Ta2ZrSe (I4/mmm, tetragonal); ML-DFT (r2SCAN); shear modulus: 50 GPa
V2H8MgF4 (P2_1, monoclinic); ML-r2SCAN+rVV10; shear modulus: 25.6 GPa